Properties predicted by machine learning for possibly hypothetical materials (not calculations)

single-layer MoSSe (Se side down) on a VSe₂ electrode was studied in ML-r2SCAN+rVV10, where its unrelaxed work of adhesion equals 0.32 J/m².
single-layer PtSe₂ on a TiN(100) electrode was studied in ML-r2SCAN+rVV10, where its unrelaxed work of adhesion equals 1.02 J/m².
single-layer PtTe₂ on a TaS₂ electrode was studied in ML-r2SCAN+rVV10, where its unrelaxed work of adhesion equals 0.36 J/m².
Within ML-r2SCAN+rVV10, single-layer phosphorene on a Rh(111) electrode is found to have an unrelaxed work of adhesion of 3.84 J/m².